Estimated by a model fitted to DFT

Compound	Symmetry	Case	Theory	Result
tetragonal SrTiO3	-	C–Se defect pair (CO–SeO)	surrogate DFT-HSE06	binding energy E_b for C_O′′ + Se_O× -> (C_O-Se_O)′′ (isolated defects minus complex) 0.02 eV
polar orthorhombic HfO2	Pca21, no. 29	As–Mg defect pair (AsO–MgHf)	ML-predicted DFT-HSE06	binding energy E_b for neutral defects (isolated defects minus complex) 4.08 eV